Learned estimates of DFT results for known or invented materials

When a lutetium-on-tin substitution (LuSn) in TiSnS3 (Pnma, orthorhombic) (growth conditions most conducive to defect formation) is calculated with ML-r²SCAN+rVV10 with HSE06 band edges (remark: further charges may be stable), the E_form (E_F at midgap) is 0.79 eV.
When ZnSnO3 (I4mm, tetragonal) is calculated with ML-DFT (r2SCAN), the elastic shear modulus is 68 GPa.
We ran ML-r²SCAN+rVV10 on Cmcm YSi(111) on P-43m Cu3VS4(110) (remark: this method failed a lab check) and found that its ideal work of separation (W_sep) is 1.45 J/m².
We ran ML-r²SCAN+rVV10 on double-layer FeCl2 (remark: this method failed a lab check) and found that its work of adhesion (W_ad) is 0.207 J/m².
We ran ML-DFT (r2SCAN) on Ba2Mo3Rh6 (P2/c, monoclinic) and found that its intraband plasma energy at the r2SCAN level is 2.74 eV.
When GaAs/GaSb on Ge(110) is calculated with ML-HSE06 with spin–orbit coupling (remark: this method failed a lab check), the VBM of GaAs relative to GaSb is -1.17 eV.
We ran ML-DFT (r2SCAN) on Rb2IrF6 (P-3m1, trigonal) (remark: without LO-TO splitting) and found that its highest phonon wavenumber at q = 0 (without LO–TO splitting) is 596 cm⁻¹.
When the (101) surface of BaNiO2 (Pnma, orthorhombic) (from the bulk band edges) is calculated with ML-hybrid DFT (HSE06), the IP is 3.67 eV.
We ran ML-DFT (r2SCAN) on RbSb(SO4)2 (R32) and found that its CBM effective mass is 3.3 m0.
We ran ML-r²SCAN+U on the (010) surface of Ba2Ti2Fe5O13 (Cm, monoclinic) and found that its surface energy σ is 1.10 J/m².
We ran ML-DFT (r2SCAN) on K6MgAs4Pd2Pt3 (Cmmm) and found that its elastic shear modulus is 15.7 GPa.
We ran ML-DFT (r2SCAN) on a neutral vacancy on the copper sublattice (VCu) in Fe4Cu5Si (P-1, triclinic) (copper chemical potential at its upper limit) and found that its formation enthalpy is 1.06 eV.
When Ag3Zn2Al (P4/mmm, tetragonal) is calculated with ML-DFT (r2SCAN), the ΔH_f is -0.03 eV/atom.
When Ir at infinite dilution in Bi (R-3m, rhombohedral) is calculated with ML-r²SCAN+rVV10, the solution energy E_sol (elemental solute reference) is 1.92 eV.
We ran ML-DFT (r2SCAN) on Ti2Fe2RhIrAl2 (P-4m2, tetragonal) and found that its ΔH_f is -0.76 eV/atom.
When K8Tl3Nb2O6F9 (I4/mmm, tetragonal) is calculated with ML-DFT (r2SCAN), the hole effective mass is 0.88 m0.
We ran ML-DFT (r2SCAN) on BaPd2GaAu (P4/nmm, tetragonal) and found that its bulk modulus is 80 GPa.
We ran an ML model of the study of adsorption in HSE06 (starting from r²SCAN+rVV10's structures) on the (100) surface of V6CoGe (Pm-3, cubic) and found that its energy of adsorption of CO from the Heyd–Scuseria–Ernzerhof (HSE06) functional is -2.86 eV.
We ran ML-r²SCAN+rVV10 on La4BiAs3 (Pmmm, orthorhombic) and found that its ΔH_f is -1.68 eV/atom.
We ran ML-DD-RSH-CAM with spin-orbit coupling on RbTaO3 (P4mm, tetragonal) and found that its predicted VBM–CBM gap is 4.77 eV.
We ran ML-DFT (r2SCAN) on Zn(NH2)F (I4mm, tetragonal) (remark: without LO-TO splitting) and found that its highest phonon wavenumber at q = 0 (without LO–TO splitting) is 3606 cm⁻¹.
When the junction between LaAlxSc1−xO3 (x = 0.5) and SrZrO3, strained to Sr0.5Pb0.5Zr0.25Ti0.75O3 (001) is calculated with an ML model of a dielectric-dependent hybrid with spin–orbit coupling (remark: this method failed a lab check), the CBM of SrZrO3 relative to LaAl0.5Sc0.5O3 is -0.93 eV.
When the junction between InxGa1−xSb (x = 0.1875) and InAs1−xPx (x = 0.6875), strained to GaAs (001) is calculated with ML-HSE06 with spin–orbit coupling (remark: this method failed a lab check), the CBM of InAs0.3125P0.6875 relative to In0.1875Ga0.8125Sb is -0.29 eV.
We ran an ML model of a dielectric-dependent hybrid with spin–orbit coupling on the junction between BaxSr1−xHfO3 (x = 0.5) and Ba0.5Pb0.5Hf0.75Ti0.25O3, strained to La0.5Y0.5ScO3 (001) (remark: this method failed a lab check) and found that its VBM of Ba0.5Sr0.5HfO3 relative to Ba0.5Pb0.5Hf0.75Ti0.25O3 is -1.02 eV.
When a-Si0.4Ba0.33W0.27O1.316N0.416 is calculated with ML-r²SCAN+rVV10 (remark: a learned potential made the glass), the formation energy per atom is -2.48 eV/atom.
When CsSr2 (P6_3/mmc, hexagonal) is calculated with ML-DFT (r2SCAN), the predicted VBM–CBM gap is 0.00 eV.
When Nd4MnOS6 (P-1, triclinic) is calculated with ML-hybrid DFT (HSE06), the high-frequency relative permittivity is 6.43.
When Li4Hg2P2RuSe3 (Pmn21) is calculated with ML-DFT (r2SCAN), the elastic shear modulus is 19.2 GPa.
We ran ML-r²SCAN+rVV10 with HSE06 band edges on the MoSi2(110)/ML GaTe contact (remark: this method failed a lab check) and found that its barrier height Φ_Bn is 0.49 eV.
When Th5IrMn3As3 (P3m1, trigonal) is calculated with ML-DFT (r2SCAN), the bulk modulus is 93 GPa.
When Ca2HfO4 (Pmc21) is calculated with ML-DFT (r2SCAN) (remark: without LO-TO splitting), the highest phonon wavenumber at q = 0 (without LO–TO splitting) is 710 cm⁻¹.
We ran ML-DFT (r2SCAN) on RaTa2O6 (P6_3/mcm, hexagonal) (remark: without LO-TO splitting) and found that its highest phonon wavenumber at q = 0 (without LO–TO splitting) is 795 cm⁻¹.